amorphous Sb45Ag21Si14Te20 by ML-r2SCAN+rVV10 (remark: a learned potential made the glass) => mass per unit volume 6.34 g/cm^3
a-TeO2–TiO2 (77 mol% TeO2, 23 mol% TiO2) by ML-r2SCAN+rVV10 (remark: a learned potential made the glass) => mass per unit volume 5.22 g/cm^3
a-Si0.57B0.43O0.89N0.6 by ML-r2SCAN+rVV10 (remark: a learned potential made the glass) => mass per unit volume 2.28 g/cm^3
a-B0.7Zr0.3O0.66N0.66 by ML-r2SCAN+rVV10 (remark: a learned potential made the glass) => mass per unit volume 3.45 g/cm^3
amorphous Ti61Hf29Al5Zr5 oxide by ML-r2SCAN+rVV10 (remark: a learned potential made the glass) => mass per unit volume 5.73 g/cm^3
a-Ta2O5–ZrO2–Al2O3 (56.4 mol% Ta2O5, 29.1 mol% ZrO2, 14.5 mol% Al2O3) by ML-r2SCAN+rVV10 (remark: a learned potential made the glass) => mass per unit volume 6.75 g/cm^3
amorphous Ni56Ca35B9 alloy (at.%) by ML-r²SCAN (remark: a learned potential made the glass) => mass per unit volume 4.51 g/cm^3
a-ZrO2–Ta2O5–SiO2 (72.7 mol% ZrO2, 13.6 mol% Ta2O5, 13.6 mol% SiO2) by ML-r2SCAN+rVV10 (remark: a learned potential made the glass) => mass per unit volume 5.80 g/cm^3